ML estimates (not simulated directly)

Compound; Symmetry; Method; Result
GdNi₃O₆; P2₁/c, no. 14; ML-r2SCAN+U; estimated band gap 0.44 eV
amorphous La48Mg33Sb19 oxide; -; an ML model of a learned potential; density 5.13 g/cm³